melt-quenched amorphous SnO₂–Al₂O₃–ZnO–Ga₂O₃ (80.9 mol% SnO₂, 9.6 mol% Al₂O₃, 6.7 mol% ZnO, 2.8 mol% Ga₂O₃) / ML-r2SCAN (remark: a learned potential made the glass) / dielectric constant κ (static): 13.7
melt-quenched amorphous Ga₇Ge₅₀Se₄₃ (at.%) / ML-r2SCAN (remark: a learned potential made the glass) / dielectric constant κ (static): 20.6
melt-quenched amorphous SiO₂–B₂O₃–HfO₂ (76.1 mol% SiO₂, 8.7 mol% B₂O₃, 15.2 mol% HfO₂) / ML-r2SCAN (remark: a learned potential made the glass) / dielectric constant κ (static): 4.82
amorphous Ti60Te40 oxide / ML-r2SCAN (remark: a learned potential made the glass) / dielectric constant κ (static): 25.7
melt-quenched amorphous Nb₂O₅–HfO₂–ZrO₂ (25 mol% Nb₂O₅, 41.2 mol% HfO₂, 33.8 mol% ZrO₂) / ML-r2SCAN (remark: a learned potential made the glass) / dielectric constant κ (static): 21.5
amorphous Sn49Zn29W22 oxide / ML-r2SCAN (remark: a learned potential made the glass) / dielectric constant κ (static): 14.4
melt-quenched amorphous Al₀.₆₅Mg₀.₃₅O₁.₁₅N₀.₁₁ / ML-r2SCAN (remark: a learned potential made the glass) / dielectric constant κ (static): 9.0
amorphous La76Ti24 oxide / ML-r2SCAN (remark: a learned potential made the glass) / dielectric constant κ (static): 25.0
melt-quenched amorphous Al₂O₃–Sc₂O₃–HfO₂ (42.6 mol% Al₂O₃, 21.3 mol% Sc₂O₃, 36.1 mol% HfO₂) / ML-r2SCAN (remark: a learned potential made the glass) / dielectric constant κ (static): 13.8
amorphous N82Bi18 oxide / ML-r2SCAN (remark: a learned potential made the glass) / dielectric constant κ (static): 10.8
melt-quenched amorphous In₂O₃–Ga₂O₃–Al₂O₃–ZnO (67.6 mol% In₂O₃, 15.2 mol% Ga₂O₃, 7.6 mol% Al₂O₃, 9.5 mol% ZnO) / ML-r2SCAN (remark: a learned potential made the glass) / dielectric constant κ (static): 14.9
melt-quenched amorphous Ga₄₂Ge₂₁Se₃₇ (at.%) / ML-r2SCAN (remark: a learned potential made the glass) / dielectric constant κ (static): 15.9
melt-quenched amorphous Hf₀.₄₉Al₀.₃₁Si₀.₂O₁.₅₆N₀.₁₉ / ML-r2SCAN (remark: a learned potential made the glass) / dielectric constant κ (static): 13.0
amorphous Ti71Al24Ta5 oxide / ML-r2SCAN (remark: a learned potential made the glass) / dielectric constant κ (static): 23.5
a-Si30.2Ca7.5O51.1N11.2 / ML-r2SCAN (remark: a learned potential made the glass) / dielectric constant κ (static): 6.64
amorphous Sb38Sn24Ge22Zr16 oxide / ML-r2SCAN (remark: a learned potential made the glass) / dielectric constant κ (static): 13.7
amorphous La52Y48 oxide / ML-r2SCAN (remark: a learned potential made the glass) / dielectric constant κ (static): 22.3
melt-quenched amorphous SiO₂–Ta₂O₅–Al₂O₃ (87.6 mol% SiO₂, 8.4 mol% Ta₂O₅, 3.9 mol% Al₂O₃) / ML-r2SCAN (remark: a learned potential made the glass) / dielectric constant κ (static): 4.99
melt-quenched amorphous Nb₂O₅–SiO₂–TiO₂ (75.4 mol% Nb₂O₅, 14 mol% SiO₂, 10.5 mol% TiO₂) / ML-r2SCAN (remark: a learned potential made the glass) / dielectric constant κ (static): 21.6
melt-quenched amorphous La₂O₃-Lu₂O₃ (molar ratio 89:11) / ML-r2SCAN (remark: a learned potential made the glass) / dielectric constant κ (static): 25.3
melt-quenched amorphous Ga₂O₃–Al₂O₃–SnO₂ (38.6 mol% Ga₂O₃, 36.8 mol% Al₂O₃, 24.6 mol% SnO₂) / ML-r2SCAN (remark: a learned potential made the glass) / dielectric constant κ (static): 10.8
melt-quenched amorphous B₂O₃–SiO₂–K₂O–Al₂O₃ (40 mol% B₂O₃, 40 mol% SiO₂, 15.2 mol% K₂O, 4.8 mol% Al₂O₃) / ML-r2SCAN (remark: a learned potential made the glass) / dielectric constant κ (static): 4.92
melt-quenched amorphous In₂O₃-SnO₂-ZnO (molar ratio 25:42.5:32.5) / ML-r2SCAN (remark: a learned potential made the glass) / dielectric constant κ (static): 15.4
amorphous Si42Nb30Bi14Zr14 oxide / ML-r2SCAN (remark: a learned potential made the glass) / dielectric constant κ (static): 12.0